# A fitted model's guesses for real and hypothetical materials (not simulated directly)

- RbLuCuS3 in No. 63: ML-DFT (r2SCAN) elastic modulus 48.2 GPa
- YbZr14Ta7Cd2Sn7 in No. 164: ML-DFT (r2SCAN) interband ε2 at 1.5 eV 23.7
- Cu2MnSbO4 in No. 164: ML-r2SCAN+U spectral extent of optical hyperbolicity 0.002 eV
- Ba12MgZr3Zn4O28 in No. 15, (111) facet: ML-r2SCAN+U occupied surface-state energy relative to the VBM 0.219 eV
- SrZrSnO5 in No. 15: ML-DFT (r2SCAN) max. phononic bandgap width 24 cm-1
- Zr2HfP3 in I4/mmm: ML-DFT (r2SCAN) spectral extent of optical hyperbolicity 0.000 eV
- La3RhTe3Ge2 in No. 189: ML-DFT (r2SCAN) interband ε2 at 5 eV 9.5
- Bi3VO7 in No. 160: ML-r2SCAN+U net magnetization 0.003 T
- YCu4Sb2 in No. 136: ML-DFT (r2SCAN) absorptive part ε2 of the interband dielectric function averaged from 800 to 2500 nm 23.4
- Ag2GeSe2S in No. 36: ML-r2SCAN + spin-orbit coupling CB spin splitting 1.8 meV
- C16H28Cl6PbN4 in No. 4: ML-r2SCAN+rVV10 Debye velocity 1.83 km/s
- Zn3TeO6 in Fm-3m: ML-r2SCAN shifted to the HSE06 gap photon energy at which the direct absorption coefficient reaches 1 μm⁻¹ 4.04 eV